Values estimated by a neural network for possibly hypothetical materials (not simulated directly)

When Cu4 Fe9 La2 Sn2 Zn3 [#123] is calculated with ML-r2SCAN meta-GGA, the formation enthalpy is -0.04 eV/atom.
We ran ML-r2SCAN+rVV10 with HSE06 band edges on a monoclinic CuAl(10-1)/orthorhombic LaBO3(101) Schottky contact (remark: this method failed a lab check) and found that its Schottky barrier Φ_n is 2.04 eV.
When Si0.1875Ge0.8125/Hg0.1875Zn0.8125S0.375Se0.625 on Si0.75Ge0.25(001) is calculated with ML-HSE06 + SOC (remark: this method failed a lab check), the hole barrier from Si0.1875Ge0.8125 into Hg0.1875Zn0.8125S0.375Se0.625 is 1.25 eV.
When amorphous Ta36Ga30Ti19Fe15 oxide is calculated with ML-r2SCAN with HSE06's shift (remark: a learned potential made the glass; this method failed a lab check), the estimated Tauc band gap is 4.30 eV.